Every entry in this file is a machine-learned estimate of what the listed functional would return, not a calculated or measured result. Some random noise has been added.

The relaxed work of separation obtained with ML-estimated r2SCAN+rVV10 for the Sn(100)/V-ended 211 MAX-type V2AlC(0001) interface after the addition of Cl at 1.08 monolayer coverage (remark: this method has passed no lab check, and failed one on pairs that react) is 0.56 J/m2.
For Ni2B(101) (CuAl2 structure) coated with Pt(111), with C impurities at 9.4e14 cm⁻² at the boundary (remark: this method has passed no lab check, and failed one on pairs that react), the interfacial work of separation (both surfaces relaxed, impurity retained by the one that binds it more strongly) at the ML-estimated r2SCAN+rVV10 level of theory is 2.7 J/m2.
Here the relaxed work of separation (impurity left on the energetically preferred surface) for Sb(0001) on Ta2Si(101) (CuAl2 structure) with 13.3 atoms of B per square nanometre between them (remark: not checked against measurements) is given by ML-estimated r2SCAN as 0.6 J/m2.
When a layer of Sn(100) on a substrate of LiNbO3(11-20) (lithium niobate structure) with 1.08 ML of C sandwiched between them (remark: not checked against measurements) is treated with ML-estimated r2SCAN, the relaxed work of adhesion is 0.5 J/m2.
For the interfacial work of separation (both surfaces relaxed, impurity retained by the one that binds it more strongly) of a film of W(110) on β-YF3-type YF3(001) with P at 9.2 atoms per nm² at the interface (remark: this method failed a lab check: a work of adhesion's change between two substrates), ML-estimated r2SCAN+rVV10 yields about 0.61 J/m².
Here the interface segregation energy (lowest-energy interface site minus semiconductor bulk site) for C on a host lattice site at the plane of contact between AuSn and Si(110) (remark: an idealized interface) is given by ML-estimated r2SCAN as -0.7 eV.
Our ML-estimated HSE06 estimate of the pair binding energy (energy of the isolated neutral defects minus that of the neutral pair) for a defect pair in CeO2 with the N-on-O substitution next to Cr at a site normally held by Ce is about 1.4 eV.
Estimated neutral complex binding energy for the nearest-neighbour pair of Ta on the Ge sublattice and Mn occupying one Si site in SiGe, ordered as zinc blende (the real alloy is random) (ML-estimated HSE06): 2.58 eV.
The incremental binding energy (separate cluster and interstitial minus the combined complex, all neutral) that ML-estimated HSE06 assigns to a single Ru interstitial held at the dopant-decorated vacancy Te3V in Si is 1.5 eV.
The ML-estimated HSE06 result for the defect binding energy (pair and separate parts all uncharged, positive means bound) of a pair of adjacent defects in HfO2 (Pca21) comprising one Ag atom in an interstitial position and one S atom in place of a host O atom is 0.6 eV.
The ML-estimated r2SCAN data give the bulk-to-interface transfer energy (dopant energy at the best interface site minus that in the semiconductor) for the Ga-on-Si substitution at the interface between YIn3 and Si(001) (remark: an idealized interface) as -1.3 eV.
ML-estimated HSE06 puts the neutral-pair binding energy for H substituting for Ge immediately neighbouring one Bi atom in place of a host Ge atom in Ge at 2.07 eV.
We consider substitutional As on the Si site at the boundary between Si(111) and a film of Fe3Si (remark: an idealized interface), for which the ML-estimated r2SCAN segregation energy (energy change on moving the dopant from inside the semiconductor to its most stable interface site) is -0.76 eV.
